Estimated by a model fitted to DFT

TeZn, complex formed by a Te-site vacancy and Hf on the Zn site (V_Te–Hf_Zn) by ML-estimated HSE06 (remark: shallow levels aren't counted) => ε(0/+) − Ev 1.41 eV
polar orthorhombic HfO₂ (Pca2₁), Hf-vacancy-assisted migration of Hf-site Be, q=-6 by surrogate HSE06 => migration barrier 2.06 eV
4H-CSi (P6₃mc), Coᵢ migration, q=+1 by ML-HSE06 => migration barrier 2.23 eV
C54 Si₂Ti (Fddd), Ti-vacancy-assisted migration of Ti-site Sc by estimated r2SCAN => migration barrier 3.93 eV
AlN, complex formed by a native N interstitial and K at an interstitial site (Nᵢ–Kᵢ) by surrogate HSE06 (remark: shallow levels aren't counted) => ε(+/2+) − Ev 1.29 eV
cubic AsB (F-43m), complex formed by Ni at an interstitial site and a B-on-As antisite (Niᵢ–B_As) by ML-HSE06 => binding energy for B_As′ + Niᵢ× → (B_As-Niᵢ)′ (energy cost of separating the pair) 0.73 eV
alpha-quartz SiO2 (P3221), Cu on Si's site next to interstitial H by surrogate HSE06 => binding energy for neutral defects (energy cost of separating the pair) 6.35 eV
cubic diamond (C), complex formed by I on a lattice site and Au on a lattice site (I_C–Au_C) by ML-estimated HSE06 (remark: shallow levels aren't counted) => ε(2-/-) − Ev 4.44 eV
bixbyite In2O3 (Ia-3), Lu on In's site next to N on O's site by ML-predicted HSE06 (remark: shallow levels aren't counted) => ε(3+/4+) − Ev 0.9 eV
GaP, Asᵢ migration, q=+1 by ML-predicted r2SCAN => migration barrier 0.6 eV
OZn, complex formed by a native Zn interstitial and F on the O site (Znᵢ–F_O) by estimated HSE06 => binding energy for neutral defects (energy cost of separating the pair) -0.36 eV
hexagonal La2O3 (P-3m1), Mg on La's site next to a vacancy of O by surrogate HSE06 => binding energy for neutral defects (energy cost of separating the pair) 3.73 eV
fluorite-type CaF₂ (Fm-3m), Auᵢ migration, q=+2 by ML-estimated r2SCAN => migration barrier 1.95 eV
HfO₄Zr (Pc), complex formed by Sr on the Hf site and Mn on the Hf site (Sr_Hf–Mn_Hf), an ordered alloy by surrogate HSE06 (remark: shallow levels aren't counted) => ε(5-/4-) − Ev 5.13 eV
2H-MoS2 (P63/mmc), B on Mo's site next to Li on Mo's site by ML-estimated HSE06 (remark: shallow levels aren't counted) => ε(3-/2-) − Ev 1.15 eV
Si, complex formed by vanadium at an interstitial site and P on a lattice site by estimated HSE06 (remark: shallow levels aren't counted) => ε(0/+) − Ev 0.82 eV